The following values are all machine-learning estimates of the named functional's results, rather than calculations or measurements. Some random noise has been added.

What does ML-r2SCAN+rVV10 give for the film-substrate work of separation (including relaxation, with the impurity remaining on the surface where it is more stable) of the Au(001)/scheelite-structured LiYF4(112) junction incorporating 0.59 ML of S (remark: this method failed a lab check: a work of adhesion's change between two substrates)? 0.22 J m⁻².
The binding energy of the complex (neutral defects, energy released on pairing) obtained with ML-HSE06 hybrid DFT for interstitial Pt next to interstitial Sc in ZnTe (F-43m) is about 1.57 eV.
For a system consisting of the Ga(010)/molybdenum disilicide-structured WSi2(001) boundary decorated with C at a dose of 1.2e15 cm^-2 (remark: not checked against measurements), the ML-r2SCAN meta-GGA relaxed work of separation (cost per unit area of detaching the film, with the impurity on the more favourable face) is about 0.7 J m⁻².
For reference, the ML-HSE06 hybrid DFT binding energy (neutral pair from neutral constituents, energy released on pairing) for a Hf–Pd defect pair (Hf_i–Pd_i) in CdTe is 1.7 eV.
The value we adopt for the ML-r2SCAN meta-GGA segregation energy (minimum dopant energy over interface sites minus its energy within the semiconductor) of interstitial Cr at the interface of Si(001) with an overlayer of V2C (remark: an idealized interface) is -2.39 eV.
This section concerns the AsSbV cluster in α-Ge, whose total binding energy (energy released on assembling the neutral cluster from isolated neutral defects) in ML-HSE06 hybrid DFT is about 2.8 eV.
System: Nb on Ge's site next to Te on Ge's site in diamond-cubic Ge (Fd-3m); functional: ML-HSE06 hybrid DFT; complex binding energy (neutral pair from neutral constituents, positive means attraction): 0.92 eV.
With the ML-r2SCAN meta-GGA functional, the dopant segregation energy (best interface site relative to the semiconductor interior, negative if the interface is preferred) for an interstitial Pt atom at the interface of Ge(111) with an overlayer of La (fcc) (remark: an idealized interface) works out to -3.7 eV.
Within the ML-HSE06 hybrid DFT approximation, the complex binding energy (positive means attraction) for neutral defects for the Ag_i–V_Ga pair in CuAu-I ordered In0.5Ga0.5As (ordered alloy) takes the value about 3.0 eV.
The ML-HSE06 hybrid DFT number for the binding energy E_b (energy released on pairing) for neutral pair from neutral constituents of the (Br(Ge)–Zr(i)) defect complex in germanium (Ge) is 2.5 eV.
Using ML-HSE06 hybrid DFT, we find that the binding energy (positive if they attract) (between neutral defects) for the Sb-Co pair (Sb$_\text{P}$–Co$_\text{In}$) in InP is 0.7 eV.
